Surrogate-model predictions

ML-HSE06 gives Ag at a site normally held by Hf next to the W_Hf substitutional defect in monoclinic HfO2 a Fermi-level-dependent binding energy at the host's own trapped hole's level of -0.13 eV. estimated HSE06 gives the Hf interstitial, q = +1 in InP (F-43m) (zinc-blende) a long-range migration barrier of 1.55 eV. surrogate HSE06 predicts that the Cd_Zn-Nb_Zn pair in zinc-blende ZnS (remark: shallow levels aren't counted) has a transition level below conduction band (0/-1) of 0.28 eV. ML-predicted r2SCAN predicts that Ta on the Zr site paired with a Zr vacancy carrying total charge -3 in ZrO2 (tetragonal) has a diffusion barrier of 3.4 eV. surrogate r2SCAN gives vacancy-assisted In on Si sites (with V_Si) in orthorhombic NiSi a hopping barrier for long-range diffusion of 1.84 eV. ML-predicted HSE06 gives Mo on the Ga sublattice in the first coordination shell of N at a site normally held by As in zinc-blende GaAs an association energy for Mo_Ga(+1) + N_As(0) → Mo_Ga–N_As(+1) of 0.42 eV. ML-predicted HSE06 predicts that a Mo_Zn substitution paired with a carbon atom at an interstitial site in zinc-blende ZnSe (remark: shallow levels aren't counted) has a ε(+1/0) referenced to the valence band edge of 1.18 eV. surrogate HSE06 gives Sc occupying one Zr site as a nearest neighbour of the La-on-Hf substitution in Hf0.5Zr0.5O2 in hafnia's polar orthorhombic form, with Hf and Zr in alternate (001) planes (remark: shallow levels aren't counted) a (0/-2) level measured from the valence band maximum of 1.26 eV. surrogate r2SCAN gives the -2 state of substitutional K on the Ge sublattice diffusing with a Ge vacancy in Ge (Fd-3m) (diamond-cubic) a hopping barrier for long-range diffusion of 2.08 eV. surrogate r2SCAN gives the interstitial Ni atom carrying total charge +2 in zinc-blende AlAs a migration barrier of 0.79 eV. surrogate HSE06 gives an extra Na atom between lattice sites adjacent to one As atom in place of a host O atom in α-Al2O3 a neutral binding energy of 5.15 eV. ML-HSE06 predicts that a complex of a copper interstitial and interstitial nitrogen in cassiterite (SnO2) has a Fermi-level-dependent binding energy at the conduction band's bottom of 1.38 eV. ML-estimated HSE06 predicts that sulfur migration by the interstitial mechanism in ZnTe (F-43m) (zinc-blende, charge 0) has a rate-limiting migration barrier of 0.69 eV. ML-predicted HSE06 predicts that the N_O-Sb_Ga complex in β-Ga2O3 has a neutral-state association energy of 1.76 eV. estimated HSE06 predicts that the first-neighbour pair formed by one Si atom in place of a host C atom and one B atom in place of a host C atom in diamond has a defect-pair binding energy for B_C(-1) + Si_C(0) + h⁺ → B_C–Si_C(0) of 0.29 eV. ML-HSE06 gives a nearest-neighbor pair of a potassium atom occupying a titanium site and beryllium in place of one titanium atom in antiferrodistortive SrTiO3 a complex binding energy for total charge -5 of 0.11 eV. ML-predicted HSE06 gives a nearest-neighbor pair of lanthanum on the indium site and a germanium atom occupying an indium site in c-In2O3 (remark: shallow levels aren't counted) a +2/+1 charge-state transition energy above the VBM of 0.26 eV. surrogate HSE06 predicts that Ba on Si's site next to Li on Si's site in alpha-quartz SiO2 has a charge-conserving binding energy for Ba_Si(0) + Li_Si(-1) → Ba_Si–Li_Si(-1) of 4.36 eV. ML-predicted HSE06 gives the first-neighbour pair formed by Ti at a site normally held by Si and an interstitial Cr atom in 4H-SiC (remark: shallow levels aren't counted) a +1/0 thermodynamic level (from VBM) of 2.04 eV. ML-estimated HSE06 gives the Fe_Ti-Mg_Ti pair in rutile (TiO2) a stabilization energy of the pair in Fe_Ti(+1) + Mg_Ti(-2) → Fe_Ti–Mg_Ti(-1) of 0.23 eV. ML-estimated HSE06 predicts that Ga occupying one N site next to the Sc_Al substitutional defect in wurtzite AlN has a complex binding energy, Ga_N(0) + Sc_Al(0) → Ga_N–Sc_Al(0) of 0.28 eV. ML-predicted r2SCAN gives the As_O-V_O pair with charge +1 in hafnon, HfSiO4 an activation energy for migration of 2.85 eV. surrogate HSE06 gives the Ca_Sc-Cu_i complex in bixbyite Sc2O3 (remark: shallow levels aren't counted) a transition level above valence band (0/-2) of 5.25 eV. surrogate HSE06 gives interstitial Cl paired with interstitial Ge in rutile GeO2 a stabilization energy of the pair in Cl_i(+1) + Ge_i(+2) → Cl_i–Ge_i(+3) of 0.78 eV. estimated HSE06 predicts that Ge at a site normally held by Zn and the Sn-on-In substitution side by side in InGaZnO4 (P2/m) (an ordered alloy) has an energy gain upon Ge_Zn(+2) + Sn_In(+1) → Ge_Zn–Sn_In(+3) of -0.66 eV. ML-estimated HSE06 gives Li in place of one Zn atom paired with a Ni_i interstitial in zincite (ZnO) a binding energy (positive if they attract) (Li_Zn(-1) + Ni_i(+1) → Li_Zn–Ni_i(0)) of 1.13 eV. ML-HSE06 gives a nearest-neighbor pair of a C atom at an interstitial site and a Hf atom occupying a Si site in orthorhombic Si2N2O a binding energy (positive if they attract) (Hf_Si(0) + C_i(+1) → Hf_Si–C_i(+1)) of 0.53 eV. ML-HSE06 gives a Ca atom occupying a W site paired with Zr at a W site in bulk 2H-WSe2 a binding energy with pair and constituents neutral of 0.91 eV. estimated HSE06 hybrid DFT predicts that a defect pair of nickel at an interstitial site and vanadium at an interstitial site in elemental silicon has a binding energy of the complex for Niᵢ⁰ + vanadiumᵢ⁺² -> (Niᵢ–vanadiumᵢ)⁺² (> 0 is attractive) of 0.19 eV. estimated HSE06 gives the Sn_Mg substitutional defect paired with F substituting for O at nearest-neighbour distance in rock-salt MgO a neutral binding energy of 1.25 eV. estimated HSE06 predicts that O on Sb's site next to Te on Sb's site in zinc-blende GaSb has a binding energy for E_F pinned at the conduction band's bottom of 0.61 eV. ML-predicted HSE06 predicts that molybdenum in place of one yttrium atom next to phosphorus in place of one oxygen atom in bixbyite Y2O3 (remark: shallow levels aren't counted) has a transition level above valence band (+8/+7) of 0.98 eV.